W3Se8 (R-3), (10-11) surface; an ML model of the study of adsorption in HSE06+D4 (starting from r²SCAN's structures); F adsorption energy (HSE06+D4) -0.08 eV
Si5O(SbO4)6 (P-1, no. 2), point defect V_O^×, O-rich chemical potentials; ML-DFT (LDA); defect formation enthalpy ΔHf 2.66 eV
Li3S4 (C2/m, no. 12); ML-r²SCAN+D4; ΔEf -0.91 eV per atom
TiRh3/AlN(10-10) interface; ML-r²SCAN with HSE06 band edges (remark: this method failed a lab check); barrier height ΦBn 2.94 eV
BaSiO3(001) contacted by TiSi(210); ML-r²SCAN+rVV10 with HSE06 band edges (remark: this method failed a lab check); barrier height ΦBn 1.64 eV
C18H28Cl4F4O10S2Be (P-1), (010) surface, from the bulk band edges; ML-hybrid DFT (HSE06); ionisation energy 6.66 eV
LaMn2Au2As2Te2 (P-3m1, no. 164); ML-DFT (r2SCAN); shear modulus 14.0 GPa
junction between Al0.625Ga0.375As0.4375P0.5625 and ZnSe1−xTex (x = 0.1875), (001) orientation, at the in-plane lattice constant of AlAs; ML-HSE06 with spin–orbit coupling (remark: this method failed a lab check); band offset VBM(Al0.625Ga0.375As0.4375P0.5625) − VBM(ZnSe0.8125Te0.1875) 0.11 eV